# Output of a DFT surrogate (not simulated directly)

BiMnSbSeS3 (space group No. 36) by ML-r2SCAN+rVV10 => electron effective mass m* 0.5 m₀
W7Te2S12 (space group No. 8) by ML-r2SCAN+rVV10 => electron effective mass m* 0.8 m₀
Cs2YSc3P2Se5S7 (space group No. 4) by ML-r2SCAN+rVV10 => electron effective mass m* 1.2 m₀
Ag2CdGeSe4 (space group Pmn21) by ML-DFT (r2SCAN) => electron effective mass m* 0.09 m₀
In5GeSb3S (space group No. 1) by ML-HSE06 + SOC => electron effective mass m* 0.05 m₀
Cs2AgVCl6 (space group No. 12) by ML-r2SCAN+U => electron effective mass m* 13 m₀
LiY(BH4)4 (space group No. 111) by ML-r2SCAN+rVV10 => electron effective mass m* 1.7 m₀
AgUF6 (space group P42/mcm) by ML-r2SCAN+rVV10 => electron effective mass m* 18 m₀